Predictions of a model fitted to DFT for materials that may not exist (not first-principles results).

lanthanum metal in P6₃/mmc, dilute-limit Zr incorporation by ML-r²SCAN -> heat of solution from its element 0.65 eV
Si₂₃.₅Y₁₆.₃O₃₇.₉N₂₂.₃ glass by ML-r2SCAN+rVV10 (remark: a learned potential made the glass) -> formation energy -2.62 eV/atom
Fe₂B on a 4H-SiC (0001) substrate by ML-r2SCAN with HSE06 band edges (remark: this method failed a lab check) -> electron barrier 1.15 eV
KMg₄As₃ in R3̄m by ML-r²SCAN -> mean electron mass 0.30 electron masses